# Properties predicted by machine learning (not first-principles results)

When the YRh/N-terminated diamond (001) interface is calculated with ML-r²SCAN with HSE06 band edges (remark: this method failed a lab check), the electron barrier is 3.53 eV. We ran ML-r²SCAN with HSE06 band edges on the MoPt2Si3/β-Ga2O3 (001) interface (remark: this method failed a lab check) and found that its electron barrier is 0.32 eV. When the LaRu2/diamond (111) interface is calculated with ML-r²SCAN with HSE06 band edges (remark: this method failed a lab check), the electron barrier is 3.96 eV. We ran ML-r²SCAN with HSE06 band edges on the LaS/Si (110) interface (remark: this method failed a lab check) and found that its electron barrier is 0.68 eV. We ran ML-r²SCAN with HSE06 band edges on YIr on Si(001), with segregated W (remark: this method failed a lab check) and found that its electron barrier is 0.26 eV. We ran ML-r²SCAN with HSE06 band edges on TaPt3 on 6H-SiC(0001) (remark: this method failed a lab check) and found that its electron barrier is 1.45 eV. We ran ML-r²SCAN with HSE06 band edges on ZrNi3 on Si(110), with segregated Ge (remark: this method failed a lab check) and found that its electron barrier is 0.44 eV. When the PdGa5/3C-SiC (110) interface is calculated with ML-r²SCAN with HSE06 band edges (remark: this method failed a lab check), the electron barrier is 0.76 eV. When BaGe on Si(111), with segregated Zn is calculated with ML-r²SCAN with HSE06 band edges (remark: this method failed a lab check), the electron barrier is 0.63 eV. We ran ML-r²SCAN with HSE06 band edges on the Ti3Ir/β-Ga2O3 (-201) interface (remark: this method failed a lab check) and found that its electron barrier is -0.30 eV. When the ScPt/β-Ga2O3 (010) interface is calculated with ML-r²SCAN with HSE06 band edges (remark: this method failed a lab check), the electron barrier is 0.10 eV. When the ScFe2/Si (001) interface, with Hf segregated at the interface is calculated with ML-r²SCAN with HSE06 band edges (remark: this method failed a lab check), the electron barrier is 0.28 eV. When the Zr2Ga/Ge (111) interface is calculated with ML-r²SCAN with HSE06 band edges (remark: this method failed a lab check), the electron barrier is 0.49 eV. When the W2B/InAs (110) interface is calculated with ML-r²SCAN with HSE06 band edges (remark: this method failed a lab check), the electron barrier is -0.57 eV. When the ZrTe3/Si (110) interface is calculated with ML-r²SCAN with HSE06 band edges (remark: this method failed a lab check), the electron barrier is 0.46 eV. We ran ML-r²SCAN with HSE06 band edges on the IrGa/AlN (10-10) interface (remark: this method failed a lab check) and found that its electron barrier is 2.82 eV. When ZrC on Si(111), with segregated Ga is calculated with ML-r²SCAN with HSE06 band edges (remark: this method failed a lab check), the electron barrier is 0.49 eV. We ran ML-r²SCAN with HSE06 band edges on the Pd2B/3C-SiC (110) interface (remark: this method failed a lab check) and found that its electron barrier is 0.52 eV. When the PdAs2/diamond (110) interface is calculated with ML-r²SCAN with HSE06 band edges (remark: this method failed a lab check), the electron barrier is 4.02 eV. We ran ML-r²SCAN with HSE06 band edges on the Zr3Au/H-terminated diamond (001) interface (remark: this method failed a lab check) and found that its electron barrier is 4.36 eV. We ran ML-r²SCAN with HSE06 band edges on the FeB4/Cd2SeTe (110) interface (remark: this method failed a lab check) and found that its electron barrier is -0.20 eV. We ran ML-r²SCAN with HSE06 band edges on MoPt2Si3 on AlGaN2(000-1) (remark: this method failed a lab check) and found that its electron barrier is 1.56 eV. When the YAu/Si (110) interface is calculated with ML-r²SCAN with HSE06 band edges (remark: this method failed a lab check), the electron barrier is 0.40 eV. We ran ML-r²SCAN with HSE06 band edges on the Ti2Cu3/GaN (10-10) interface (remark: this method failed a lab check) and found that its electron barrier is 0.58 eV.